Surrogate-model predictions

Calculations on substitutional Si on the O site next to a single H interstitial in β-Ga2O3 with estimated HSE06 (remark: shallow levels aren't counted) yield a +1/-1 level relative to the VBM of 2.94 eV.

Calculations on substitutional Br on the O site adjacent to the Zn-on-La substitution in rhombohedral LaAlO3 with ML-estimated HSE06 (remark: shallow levels aren't counted) yield a location of ε(+4/+2) above the valence band edge of 0.3 eV.